Moreover, Nd₂(MoO₄)₃ has an ML-estimated fundamental band gap of 4.01 eV. Moreover, Tl8Sb21Pr19Pb4S68 has an ML-estimated fundamental band gap of 1.38 eV. Moreover, EuPd₂O₅ has an ML-estimated mean atomic volume of 12.11 Å³ per atom. Moreover, Cs₃P₂N₂Cl₇ has an ML-estimated Poisson's ratio of 0.31. Moreover, Er₂H₄Mn₂O₁₂Se₃ has an ML-estimated enthalpy of formation ΔH_f of -1.7 eV/atom. Moreover, Rb4Y3NiF15 has an ML-estimated melting point of 1255 kelvin. Moreover, AgSe has an ML-estimated enthalpy of formation ΔH_f of -0.12 eV/atom. Moreover, TlDySe2 has an ML-estimated Debye temperature of 169 K.